Machine-learning estimates, not calculations

Within surrogate HSE, a complex of silver replacing hafnium and indium replacing hafnium in monoclinic hafnium dioxide (remark: shallow levels aren't counted) is found to have an E(1-/2-) - E_VBM of 1.27 eV.